Values estimated by a neural network for real and hypothetical materials (not first-principles results):

We ran ML-r2SCAN+rVV10 on Hf(0001) in contact with X2 oxyorthosilicate-structured Y2SiO5(001) (remark: this method failed a lab check) and found that its ideal work of separation is 1.65 J/m^2.
When CuAu(101) in contact with B-terminated aluminium diboride-structured HfB2(0001) is calculated with ML-r2SCAN+rVV10 (remark: this method failed a lab check), the ideal work of separation is 3.29 J/m^2.
When Ce(111) on Ga2O3(0001) (corundum structure) is calculated with ML-r2SCAN+rVV10 (remark: this method failed a lab check), the ideal work of separation is 2.30 J/m^2.
We ran ML-r2SCAN+rVV10 on Al(111) in contact with thortveitite-structured Y2Si2O7(110) (remark: this method failed a lab check) and found that its ideal work of separation is 0.84 J/m^2.
When Mo(110) in contact with cubic perovskite-structured KMgF3(110) is calculated with ML-r2SCAN+rVV10 (remark: this method failed a lab check), the ideal work of separation is 0.77 J/m^2.
When La(111) in contact with ThH2-structured Pt2Si(101) is calculated with ML-r2SCAN+rVV10 (remark: this method failed a lab check), the ideal work of separation is 3.31 J/m^2.
When Nb(110) in contact with rutile-structured OsO2(110) is calculated with ML-r2SCAN+rVV10 (remark: this method failed a lab check), the ideal work of separation is 4.70 J/m^2.
We ran ML-r2SCAN+rVV10 on Rh(111) in contact with MnP-structured IrSi(011) (remark: this method failed a lab check) and found that its ideal work of separation is 4.12 J/m^2.
When In(101) in contact with MnP-structured PdSi(011) is calculated with ML-r2SCAN+rVV10 (remark: this method failed a lab check), the ideal work of separation is 1.62 J/m^2.
When Ga(010) in contact with scheelite-structured PbWO4(101) is calculated with ML-r2SCAN+rVV10 (remark: this method failed a lab check), the ideal work of separation is 0.50 J/m^2.
When Pt(001) on ZrN(001) (rock salt structure) is calculated with ML-r2SCAN+rVV10 (remark: this method failed a lab check), the ideal work of separation is 4.08 J/m^2.
We ran ML-r2SCAN+rVV10 on Pt(001) in contact with rhombohedral perovskite-structured LaAlO3(10−14) (remark: this method failed a lab check) and found that its ideal work of separation is 1.52 J/m^2.
We ran ML-r2SCAN+rVV10 on Pt(001) in contact with molybdenum disilicide-structured MoSi2(001) (remark: this method failed a lab check) and found that its ideal work of separation is 5.15 J/m^2.
We ran ML-r2SCAN+rVV10 on Ca(111) in contact with BaO-terminated cubic perovskite-structured BaSnO3(001) (remark: this method failed a lab check) and found that its ideal work of separation is 1.06 J/m^2.
We ran ML-r2SCAN+rVV10 on NiAl(110) in contact with antifluorite-structured Li2O(110) (remark: this method failed a lab check) and found that its ideal work of separation is 1.24 J/m^2.
When Ir(001) in contact with Ti-terminated 211 MAX-structured Ti2AlN(0001) is calculated with ML-r2SCAN+rVV10 (remark: this method failed a lab check), the ideal work of separation is 6.59 J/m^2.
When Cr(110) in contact with rutile-structured OsO2(110) is calculated with ML-r2SCAN+rVV10 (remark: this method failed a lab check), the ideal work of separation is 3.90 J/m^2.
When NiAl(110) in contact with sinoite-structured Si2N2O(110) is calculated with ML-r2SCAN+rVV10 (remark: this method failed a lab check), the ideal work of separation is 1.73 J/m^2.
When Nb(110) in contact with tugarinovite-structured WO2(100) is calculated with ML-r2SCAN+rVV10 (remark: this method failed a lab check), the ideal work of separation is 2.91 J/m^2.
We ran ML-r2SCAN+rVV10 on Pd(111) in contact with TiO2(001) (anatase type) (remark: this method failed a lab check) and found that its ideal work of separation is 1.30 J/m^2.
When Pb(001) in contact with Ta-terminated TaN(10−11) (tungsten carbide type) is calculated with ML-r2SCAN+rVV10 (remark: this method failed a lab check), the ideal work of separation is 2.23 J/m^2.
We ran ML-r2SCAN+rVV10 on Ni(001) on Mg2SiO4(100) (olivine structure) (remark: this method failed a lab check) and found that its ideal work of separation is 1.25 J/m^2.
We ran ML-r2SCAN+rVV10 on Co(0001) on B-ended W2B(001) (CuAl2 structure) (remark: this method failed a lab check) and found that its ideal work of separation is 4.55 J/m^2.
When AgMg(110) in contact with W-terminated CuAl2-structured W2B(001) is calculated with ML-r2SCAN+rVV10 (remark: this method failed a lab check), the ideal work of separation is 3.08 J/m^2.